{"compound": "Ti3NSe", "space_group": "Cmcm", "system": "(131) surface", "method": "ML-r2SCAN", "electron work function [eV]": 3.6}
{"compound": "Sn(100) [I4_1/amd] deposited on Ag2BaSnSe4(100) [I222]", "method": "ML-r2SCAN+rVV10 with HSE06 band edges", "remark": "this method failed a lab check", "n-SBH [eV]": 0.7}
{"compound": "Cs2S2O8", "space_group": "P2_1/c, no. 14", "system": "(1 0 0) face", "method": "an ML model of the study of adsorption in HSE06 (starting from r2SCAN's structures)", "ΔE_H* (HSE06) [eV]": 0.1}
{"compound": "Sr2FeRhO3F3", "space_group": "Pmmm", "method": "ML-r2SCAN", "shear modulus μ [GPa]": 56}
{"compound": "PuInBa2N6", "space_group": "Fm-3m, no. 225", "method": "ML-r2SCAN", "valence-band hole effective mass [m_e]": 1.2}
{"compound": "WCu2O4", "space_group": "I4_1/amd, no. 141", "system": "pair of W_Cu and Cu_W antisite defects, charge: 0", "method": "ML-r2SCAN+U", "swap energy ΔE_swap for two nearby atoms [eV]": 5.3}
{"compound": "Ir12Zr2Si7", "space_group": "P-3, no. 147", "system": "(20-21) face", "method": "ML-r2SCAN", "electron work function [eV]": 4.8}
{"compound": "Mg2La on ZnO(000-1)", "method": "ML-r2SCAN with HSE06 band edges", "remark": "this method failed a lab check", "n-SBH [eV]": -0.2}
{"compound": "Be in Ta at 900 K", "method": "ML-r2SCAN", "free energy of grain boundary segregation [eV]": -1.8}
{"compound": "Cu2In2Sc12SiN4", "space_group": "Pm, no. 6", "method": "ML-PBEsol", "estimated energy gap [eV]": 0.0}
{"compound": "CaPb on amorphous Al2O3 with 7 O/nm² between them", "method": "ML-r2SCAN", "remark": "a learned potential made the glass", "unrelaxed work of adhesion [J/m^2]": 2.7}
{"compound": "Al7Pd8", "space_group": "Immm, no. 71", "method": "ML-r2SCAN", "formation enthalpy [eV per atom]": -0.9}
{"compound": "YNb15", "space_group": "P-6m2", "method": "ML-r2SCAN", "formation enthalpy [eV per atom]": 0.1}
{"compound": "HgxZn1−xSe (x = 0.5)/In0.5Al0.5Sb0.25P0.75, (001) orientation, at the in-plane lattice constant of AlAs0.9375P0.0625", "method": "ML-HSE06 with spin–orbit coupling", "remark": "this method failed a lab check", "VBO (Hg0.5Zn0.5Se relative to In0.5Al0.5Sb0.25P0.75) [eV]": -0.3}
{"compound": "NiTbSb", "space_group": "F-43m, no. 216", "system": "(1 1 1) face", "method": "ML-r2SCAN+rVV10", "surface energy γ [J/m^2]": 1.8}
{"compound": "AgScO2(0001) [R-3m]/CoSi2(111) [Fm-3m]", "method": "ML-r2SCAN+rVV10", "remark": "this method failed a lab check", "separation work [J/m^2]": 1.6}
{"compound": "Rb2Sr3I8", "space_group": "C2/m", "method": "ML-r2SCAN", "Tr(κL)/3 of the isotopically pure material at 300 K (BTE, r2SCAN functional) [W/(m K)]": 0.5}
{"compound": "CdRbBr3", "space_group": "Pnma, no. 62", "method": "ML-r2SCAN+rVV10", "valence-band hole effective mass [m_e]": 3.0}
{"compound": "GaAs1−xPx (x = 0.0625)/Si1−xGex (x = 0.96875), (110) orientation, at the in-plane lattice constant of AlP", "method": "ML-HSE06 with spin–orbit coupling", "remark": "this method failed a lab check", "CBO (Si0.03125Ge0.96875 relative to GaAs0.9375P0.0625) [eV]": -0.3}
{"compound": "R-3m Ba3P2O8(0001) on R-3c Al2O3(01-12)", "method": "ML-r2SCAN+rVV10 with HSE06 band edges", "VBO (Ba3P2O8 relative to Al2O3) [eV]": -0.4}
{"compound": "96.1Al2O3–3.9HfO2 glass (mol%)", "method": "ML-r2SCAN+rVV10", "remark": "a learned potential made the glass", "modulus of elasticity in tension [GPa]": 165}
{"compound": "TlI(001) [Cmcm]/Rb2PtS2(011) [Immm] stack, coincidence cell 2", "method": "ML-r2SCAN+rVV10 with HSE06 band edges", "VBO (TlI relative to Rb2PtS2) [eV]": -1.0}
{"compound": "Nb3Ga on 3C-SiC(110)", "method": "ML-r2SCAN with HSE06 band edges", "remark": "this method failed a lab check", "n-SBH [eV]": 0.4}
{"compound": "Ta2B(001) [I4/mcm] deposited on CdSe(100) [F-43m]", "method": "ML-r2SCAN+rVV10 with HSE06 band edges", "remark": "this method failed a lab check", "n-SBH [eV]": 0.2}